Estimates for ideal, clean interfaces

Compound  Functional  Remark  Work of separation [J/m²]
Fd-3m MgSc2S4(110) on I41/amd TiO2(101)  ML-r²SCAN+rVV10  -  0.8
α-W(111)/iron monostannide (10-10) interface  ML-r²SCAN+rVV10  -  3.7
vanadium monoboride (010)/sodium(110) interface  ML-r²SCAN+rVV10  -  1.5
Co$_2$FeAl(111)/β-W(111) interface  ML-r²SCAN+rVV10  -  6.6
Fm-3m Fe3Al(100) on Fm-3m Pt(111)  ML-r²SCAN+rVV10  -  5
R-3c InF3(0001) on P-3m1 Ho2O2Se(0001)  ML-r²SCAN+rVV10  -  1.1
CuAu(101) deposited on B-terminated aluminum diboride (0001)  ML-r²SCAN+rVV10  this method has passed no lab check, and failed one on pairs that react  2.4
SrTl(111)/titanium disilicide (010) (Fddd) interface  ML-r²SCAN+rVV10  -  1.6
P6222 NbSi2(0001) on F-43m NbRuSb(110)  ML-r²SCAN+rVV10  this method failed a lab check: work of separation  3.3
praseodymium(0001)/tungsten disilicide (001) interface  ML-r²SCAN+rVV10  -  3.5
copper indium sulfide (110)/selenium(10-10) interface  ML-r²SCAN+rVV10  -  0.3
Nb$_3$Au(110)/nickel(110) interface  ML-r²SCAN+rVV10  -  5
rubidium fluoride (100)/La$_3$TaO$_7$(001) interface  ML-r²SCAN+rVV10  -  0.6
TiP$_2$S$_6$(100)/lanthanum indate (110) interface  ML-r²SCAN+rVV10  -  0.8
P-6m2 TaN(10-10) on P-421c Pd4Se(100)  ML-r²SCAN+rVV10  -  2.1
ruthenium(10-11)/NaInS$_2$(10-14) interface  ML-r²SCAN+rVV10  this method failed a lab check: work of separation  2.1
iridium oxide (100)/barium bismuthate (111) interface  ML-r²SCAN+rVV10  this method failed a lab check: work of separation  2.2
lanthanum dihydride (110)/tricalcium tungstate (001) interface  ML-r²SCAN+rVV10  this method failed a lab check: work of separation  1.2
YZn(110)/BaPd(010) interface  ML-r²SCAN+rVV10  -  1.3
Yb$_3$Si$_5$(10-11)/zirconium silicon sulfide (001) interface  ML-r²SCAN+rVV10  -  1
hafnium dihydride (112)/copper tantalum telluride (110) interface  ML-r²SCAN+rVV10  this method failed a lab check: work of separation  1
Cu$_3$Sn(100)/LaMg$_3$(110) interface  ML-r²SCAN+rVV10  -  2.1
iridium(100)/titanium dioxide (110) (P4$_2$/mnm) interface  ML-r²SCAN+rVV10  this method failed a lab check: work of separation  1.3
Pm-3m VIr3(100) on Pnnm PtGe2(110)  ML-r²SCAN+rVV10  -  4